To the reader: each result here is what a machine-learned model estimates the named functional would give, not a calculation or measurement. Some random noise has been added.

Density functional theory with surrogate r²SCAN puts the interfacial dopant segregation energy for an interface between Ta2AlC and Si(001) containing the Zn interstitial (remark: an idealized interface) at -1.71 eV.
Modelling Al at the Ge position adjacent to Co at the Ge position (AlGe–CoGe) in zinc-blende Si0.5Ge0.5 (ordered alloy) with surrogate HSE06, one finds that the Eb (neutral defects, positive = bound) is 0.5 eV.
At the surrogate HSE06 level, the association energy for neutral pair from neutral constituents (energy cost of separating the pair) for H on Ge's site next to interstitial Li in zinc-blende SiGe (F-43m, an ordered alloy) is about 1.43 eV.
We consider substitutional Mg placed at the TiSe-on-Si(001) interface (remark: an idealized interface), for which the surrogate r²SCAN segregation energy per dopant atom is -2.57 eV.
[surrogate r²SCAN] The segregation energy per dopant atom for Be substituting for Si at the boundary between Si(001) and a film of a-Sc0.6La0.4O1.5 (remark: an idealized interface; a learned potential made the glass) is -0.7 eV.
Our surrogate HSE06 estimate of the pairing energy for neutral pair from neutral constituents (positive if bound) for Fe on Si's site next to Ni on Si's site in zinc-blende SiGe (F-43m, an ordered alloy) is about 0.92 eV.
System: one Ni atom in an interstitial position at the Si(111) face beneath a layer of Ni3Ge (remark: an idealized interface); functional: surrogate r²SCAN; minimum segregation energy (interface minus semiconductor interior, at the most favourable site): -1.4 eV.
For an interface holding an amount of Cr equivalent to 0.27 ML between Mo(110) and Na2O(111) (remark: this method failed a lab check: a work of adhesion's change between two substrates), the relaxed interfacial work of separation expected from surrogate r²SCAN+rVV10 is 1.9 J/m².
When a single Pd interstitial at the boundary between Ge(110) and a film of HfGe (remark: an idealized interface) is treated with surrogate r²SCAN, the interfacial dopant segregation energy is -1.58 eV.
Note on the gallium–bromine complex (GaAl–BrO) in corundum (Al2O3): binding energy E_b for neutral defects (> 0 is attractive) with surrogate HSE06 is about 1.5 eV.
